a-Ta–Al–O (19.1 at.% Ta, 13.3 at.% Al and 67.6 at.% O)
functional: ML-r²SCAN
remark: a learned potential made the glass
ΔE_f: -3.0 eV atom⁻¹

Ba3 Ga8 Ge8 Li8 Sr1 in I4/mmm
functional: ML-r²SCAN
bulk modulus: 47 GPa

Ir1 La2 Mn1 N4 in I41/acd
functional: ML-r²SCAN
bulk modulus: 162 GPa

Co3AlO6 in R3, at 300 K
functional: ML-r²SCAN+U
isotopically pure κ_ph: 48 W/m-K

barium orthogermanate in P21/c
functional: ML-r²SCAN
bulk modulus: 73 GPa

Gd1 N12 Na4 Np3 in C2
functional: ML-r²SCAN
electron effective mass m*: 5 mₑ

C15H10ClNO4S in P-1
functional: ML-r²SCAN+rVV10
estimated energy gap: 2.7 eV

Al3 V1 Zr4 in I4/mcm, (111)-oriented surface
functional: ML-r²SCAN
WF: 3.8 eV